Formula, Method, Remark, ΦBp [eV]
TiO(20-1) (C2/m) on a Ba₃SiO₅(112) (I4/mcm) substrate, ML-r2SCAN+rVV10 with HSE06 band edges, this method failed a lab check, 3.30
Pmmn Cu3Sn(001) on R-3m Bi2Te3(0001), ML-r2SCAN+rVV10 with HSE06 band edges, this method failed a lab check, 0.96
PrMg(100) (Pm-3m) on a GaAs(110) (F-43m) substrate, ML-r2SCAN+rVV10 with HSE06 band edges, this method failed a lab check; 4f levels left out, 0.54
"P-6m2 WC(10-11) on Fd-3m Ge(111), fit 2", ML-r2SCAN+rVV10 with HSE06 band edges, this method failed a lab check, 0.05
I4/mmm Pt2Si(100) on R-3m CaCN2(01-12), ML-r2SCAN+rVV10 with HSE06 band edges, this method failed a lab check, 2.04
W₂C(101) (Pbcn) on a MgCl₂(0001) (P-3m1) substrate, ML-r2SCAN+rVV10 with HSE06 band edges, this method failed a lab check, 5.85
CaAg(001) (Cmcm) on an YPO₄(110) (I4₁/amd) substrate, ML-r2SCAN+rVV10 with HSE06 band edges, this method failed a lab check, 5.85
MgPd(110) (Pm-3m) on a SiC(100) (F-43m) substrate, ML-r2SCAN+rVV10 with HSE06 band edges, this method failed a lab check, 1.64
Au(100) (Fm-3m) on a Cu₂ZnGeSe₄(001) (I-42m) substrate, ML-r2SCAN+rVV10 with HSE06 band edges, this method failed a lab check, 0.58
NiSb₂(110) (Pnnm) on a Ga₂AsP(100) (P-4m2) [zincblende (110)] substrate, ML-r2SCAN+rVV10 with HSE06 band edges, this method failed a lab check, 0.61
TiAl₃(001) (I4/mmm) on a CaNb₂O₄(100) (Pbcm) substrate, ML-r2SCAN+rVV10 with HSE06 band edges, this method failed a lab check, 0.37
Ir(110) (Fm-3m) on a Cu₂CdSnS₄(001) (I-42m) substrate, ML-r2SCAN+rVV10 with HSE06 band edges, this method failed a lab check, 0.80
Pnma PdGe(111) on Cmc21 BaZnF4(010), ML-r2SCAN+rVV10 with HSE06 band edges, this method failed a lab check, 5.06
Nb(110) (Im-3m) on a CuAlTe₂(103) (I-42d) substrate, ML-r2SCAN+rVV10 with HSE06 band edges, this method failed a lab check, 0.77
"P63/mmc Mg(0001) on P63/mmc YSF(0001), fit 3", ML-r2SCAN+rVV10 with HSE06 band edges, this method failed a lab check, 3.45
Cu₃Al(100) (Pmmn) on a HfO₂(10-1) (P2₁/c) substrate, ML-r2SCAN+rVV10 with HSE06 band edges, this method failed a lab check, 3.76
CuTe(001) (Pmmn) on an AgGaS₂(101) (I-42d) substrate, ML-r2SCAN+rVV10 with HSE06 band edges, this method failed a lab check, 1.08
Pm-3m ScAl3(100) on Cmc21 Cs2S3(010), ML-r2SCAN+rVV10 with HSE06 band edges, this method failed a lab check, 1.56
HgIn(10-14) (R-3m) on an InGaSb₂(112) (P-4m2) [zincblende (110)] substrate, ML-r2SCAN+rVV10 with HSE06 band edges, this method failed a lab check, 0.03
"Hf(0001) (P6₃/mmc) on a B₆As(10-11) (R-3m) substrate, fit 2", ML-r2SCAN+rVV10 with HSE06 band edges, this method failed a lab check, 2.23
Cmc21 WP2(010) on F-43m GaP(110), ML-r2SCAN+rVV10 with HSE06 band edges, this method failed a lab check, 1.08
IrO₂(110) (P4₂/mnm) on a TlGaSb₂(100) (P-4m2) [zincblende (110)] substrate, ML-r2SCAN+rVV10 with HSE06 band edges, this method failed a lab check, -0.05
Ti₃B₄(001) (Immm) on a MgTe₂(110) (Pa-3) substrate, ML-r2SCAN+rVV10 with HSE06 band edges, this method failed a lab check, 1.08
Fd-3m HfMo2(110) on R-3m TlErS2(0001), ML-r2SCAN+rVV10 with HSE06 band edges, this method failed a lab check; 4f levels left out, 1.13